Task: estimate the ML-r²SCAN result for TaRh3 on AlAs(001).
Answer: interface energy 0.67 J/m²

Task: estimate the ML-r²SCAN result for ZnO(0001) covered by Y₃Ge₅.
Answer: interface energy -3.96 J/m²

Q: What does ML-r²SCAN give for GaN(101̄0) covered by La₂Sn₅?
A: The interface energy is 0.77 J/m².

Q: What does ML-r²SCAN give for Si(111) covered by ZrB₁₂, with segregated Sr?
A: The interface energy is 0.97 J/m².

Q: What does ML-r²SCAN give for La2Ni3 on InAlP2(001)?
A: The interface energy is -1.98 J/m².

Task: estimate the ML-r²SCAN result for InAlP₂(110) covered by YNi₃.
Answer: interface energy -0.48 J/m²

Q: What does ML-r²SCAN give for InGaP₂(110) covered by PdGe?
A: The interface energy is 0.74 J/m².

Task: estimate the ML-r²SCAN result for GaSb(110) covered by Ti₃AlC₂.
Answer: interface energy -0.40 J/m²

Q: What does ML-r²SCAN give for TiRu on InAlP2(110)?
A: The interface energy is 0.86 J/m².

Q: What does ML-r²SCAN give for Cd₂SeTe(110) covered by La₂Ni₃?
A: The interface energy is -1.68 J/m².

Q: What does ML-r²SCAN give for Cd₂SeTe(001) covered by CuSe₂?
A: The interface energy is 0.32 J/m².

Task: estimate the ML-r²SCAN result for AlGaN₂(0001) covered by VPt₃.
Answer: interface energy 1.35 J/m²

Task: estimate the ML-r²SCAN result for diamond(111) covered by FeCo₂Ga.
Answer: interface energy 4.13 J/m²

Q: What does ML-r²SCAN give for BeTe(110) covered by ScRu?
A: The interface energy is -0.40 J/m².

Task: estimate the ML-r²SCAN result for SiGe(110) covered by Sn.
Answer: interface energy 0.55 J/m²

Task: estimate the ML-r²SCAN result for GaAs(110) covered by Pt₃Ga.
Answer: interface energy 0.40 J/m²

Q: What does ML-r²SCAN give for Si(111) covered by YPt₂, with segregated S?
A: The interface energy is -0.38 J/m².

Q: What does ML-r²SCAN give for SiGe(001) covered by PdGa?
A: The interface energy is 0.87 J/m².

Q: What does ML-r²SCAN give for Si(110) covered by TiNi₂Ga, with segregated P?
A: The interface energy is 0.24 J/m².

Q: What does ML-r²SCAN give for InGaP₂(001) covered by Y₂Au?
A: The interface energy is -1.75 J/m².

Q: What does ML-r²SCAN give for TaMoN on GaSb(110)?
A: The interface energy is 0.54 J/m².

Q: What does ML-r²SCAN give for AlN(0001̄) covered by Fe₃Pt?
A: The interface energy is 2.92 J/m².

Q: What does ML-r²SCAN give for Gd on AlGaSb2(110)?
A: The interface energy is -2.33 J/m².

Q: What does ML-r²SCAN give for 4H-SiC(0001̄) covered by V₃Si?
A: The interface energy is 1.97 J/m².

Q: What does ML-r²SCAN give for Sc3CoC4 on Si(001)?
A: The interface energy is 0.32 J/m².

Task: estimate the ML-r²SCAN result for O-terminated diamond(110) covered by PdAs₂.
Answer: interface energy 1.72 J/m²

Task: estimate the ML-r²SCAN result for H-terminated diamond(001) covered by Y.
Answer: interface energy 1.00 J/m²

Task: estimate the ML-r²SCAN result for Ga₂AsSb(110) covered by VPt.
Answer: interface energy 0.69 J/m²

Task: estimate the ML-r²SCAN result for ZrAl3 on GaN(10-10).
Answer: interface energy 0.85 J/m²

Q: What does ML-r²SCAN give for RuB2 on ZnO(10-10)?
A: The interface energy is 1.33 J/m².

Q: What does ML-r²SCAN give for CdZnTe₂(001) covered by Cu₃Se₂?
A: The interface energy is 0.26 J/m².

Q: What does ML-r²SCAN give for NbPd3 on Ge(001)?
A: The interface energy is 0.32 J/m².